Approximate values: calculated results with some random noise added.

Method: approximate PBE0; property: transition level (2-/4-) above Ev; structure: the Si-O pair (Si(Hf)–Oᵢ) in monoclinic HfO₂ (remark: some electrons of Si_Hf–O_i(-4) may be the host's own; Si_Hf–O_i(-4) may not be converged); value: about 5.44 eV.
In the case of the Hf-Hf pair (Hf(Al)–Hf(Al)) in rhombohedral LaAlO₃ (remark: the host may rearrange around Hf_Al–Hf_Al(0); the host may rearrange around Hf_Al–Hf_Al(-1); at or just beyond a band edge in HSE06), the acceptor level (0/-) above Ev from approximate PBE0 is about 5.70 eV.
The predicted acceptor level (0/-) above Ev for Mg on B's site in BN (F-43m), using approximate r²SCAN, is 0.13 eV.
The short answer is that the approximate r²SCAN double donor level (2+/+) above Ev for C on Si's site next to Mg on Si's site in α-quartz SiO2 (P3221) (remark: C_Si–Mg_Si(+2) can rearrange into a lower defect; the host may rearrange around C_Si–Mg_Si(+2); the host may rearrange around C_Si–Mg_Si(+1); C_Si–Mg_Si can rearrange into a lower defect) is -0.1 eV.
According to approximate r²SCAN, the transition level (-/3-) above Ev for the F-vacancy pair (F(O)–V(Ge)) in α-quartz GeO₂ (remark: F_O–v_Ge(-3) may not be converged; F_O–v_Ge can rearrange into a lower defect) equals 2.76 eV.
In the approximate PBE0 description of the P-O pair (P(Si)–Oᵢ) in β-Si₃N₄, the acceptor level (0/-) above Ev is about 1.7 eV.
The approximate HSE prediction for the double acceptor level (-/2-) above Ev of the C-vacancy pair (C(Si)–V(Si)) in α-quartz SiO₂ (P3₂21, no. 154) (remark: the host may rearrange around C_Si–v_Si(-1); C_Si–v_Si(-2) has rearranged away from the named sites; the host may rearrange around C_Si–v_Si(-2); C_Si–v_Si(-2) may not be converged; C_Si–v_Si can rearrange into a lower defect) is 4.48 eV.
Property: acceptor level (0/-) above Ev; system: S on N's site next to S on N's site in wurtzite AlN (P63mc); approximate HSE value: 5.39 eV.
We consider the Na-Na pair (Na(Sr)–Na(Sr)) in tetragonal SrTiO₃ (remark: sensitive to the host's soft mode; the perfect host can distort, which the reference lacks; the host may rearrange around Na_Sr–Na_Sr(0)), for which the approximate r²SCAN transition level (0/2-) above Ev is about -0.14 eV.
At the approximate r²SCAN level, the transition level (2+/0) above Ev for the As-H pair (As(Si)–Hᵢ) in quartz (SiO₂) (P3₂21, no. 154) (remark: As_Si–H_i(+2) is lower with its parts further apart) is about 0.7 eV.
The approximate PBE0 result for the transition level (+/-) above Ev of the F-Sr pair (F(O)–Sr(Zr)) in monoclinic ZrO₂ (remark: the host may rearrange around F_O–Sr_Zr(+1)) is about 1.52 eV.
Entry for the B-Be pair (B(C)–Be(Si)) in 4H-SiC (remark: B_C–Be_Si(+2) can rearrange into a lower defect; B_C–Be_Si(+2) has rearranged away from the named sites; B_C–Be_Si can rearrange into a lower defect): approximate HSE transition level (2+/-) above Ev = about 0.77 eV.
What does approximate HSE give for the transition level (5+/3+) above Ev of the C-Ti pair (C(O)–Ti(Ga)) in β-Ga₂O₃ (remark: the host may rearrange around C_O–Ti_Ga(+5); C_O–Ti_Ga(+5) may not be converged)? 1.56 eV.
